Surrogate-model predictions

At the estimated r2SCAN+rVV10 level, cubic AlP(100) with a tetragonal TaP(001) overlayer (remark: this method failed a lab check: work of separation) shows an ideal work of separation (W_sep) of 3.1 J/m².
According to estimated r2SCAN+rVV10, Cmcm YGe3(010) on P-3m1 CaCd2As2(10-11) (remark: this method failed a lab check: work of separation) has an ideal work of separation (W_sep) of 1.1 J/m².
According to estimated r2SCAN+rVV10, hexagonal VP(10-10) with a hexagonal TiB2(10-11) overlayer has an ideal work of separation (W_sep) of 2.8 J/m².
At the estimated r2SCAN+rVV10 level, fluorite ThO2(111) with a hexagonal Pt2Si3(0001) overlayer (remark: this method failed a lab check: work of separation) shows an ideal work of separation (W_sep) of 1.8 J/m².
According to estimated r2SCAN+rVV10, zircon-type HfSiO4(100) with a trigonal SiTe2(0001) overlayer (remark: this method failed a lab check: work of separation) has an ideal work of separation (W_sep) of 0.3 J/m².
At the estimated r2SCAN+rVV10 level, orthorhombic LaInO3(110) with a hexagonal MoN(11-20) overlayer (remark: this method failed a lab check: work of separation) shows an ideal work of separation (W_sep) of 2.8 J/m².
At the estimated r2SCAN+rVV10 level, bcc Li(100) with a rock-salt NdS(100) overlayer shows an ideal work of separation (W_sep) of 0.8 J/m².
At the estimated r2SCAN+rVV10 level, D03 LaMg3(100) with a hexagonal TiB2(0001) overlayer shows an ideal work of separation (W_sep) of 3.3 J/m².
At the estimated r2SCAN+rVV10 level, Fm-3m Fe3Si(100) on R-3m B6O(0001) (remark: this method failed a lab check: work of separation) shows an ideal work of separation (W_sep) of 3.9 J/m².
According to estimated r2SCAN+rVV10, cubic LiCl(100) with a C40 NbGe2(10-11) overlayer (remark: this method failed a lab check: work of separation) has an ideal work of separation (W_sep) of 0.4 J/m².
According to estimated r2SCAN+rVV10, cubic HfRu(110) with a cubic Ir(111) overlayer has an ideal work of separation (W_sep) of 5.2 J/m².
According to estimated r2SCAN+rVV10, cubic InAs(111)A with a fcc Ag(111) overlayer (remark: this method failed a lab check: work of separation) has an ideal work of separation (W_sep) of 1.1 J/m².